compound  theory  remark  average CN
glassy Te-Ge-S (34 at.% Ge and 30 at.% S, balance Te)  ML-r²SCAN+rVV10  a learned potential made the glass  2.7
non-crystalline Co-Fe-Al (46 at.% Fe and 7 at.% Al, balance Co)  ML-r2SCAN  a learned potential made the glass  12.7
glassy Sb-Te-Se (45 at.% Te and 7 at.% Se, balance Sb)  ML-r²SCAN+rVV10  a learned potential made the glass  2.7
glassy As-Se-Ge (30 at.% Se and 15 at.% Ge, balance As)  ML-r²SCAN+rVV10  a learned potential made the glass  2.8
amorphous Si8Ge14Se53Te25  ML-r²SCAN+rVV10  a learned potential made the glass  2.5
glassy B-Fe-P (44 at.% Fe and 8 at.% P, balance B)  ML-r2SCAN  a learned potential made the glass  10.4
non-crystalline Co-B-Fe (17 at.% B and 15 at.% Fe, balance Co)  ML-r2SCAN  a learned potential made the glass  12.3
non-crystalline W-Y (29 at.% Y, balance W)  ML-r2SCAN  a learned potential made the glass  12.5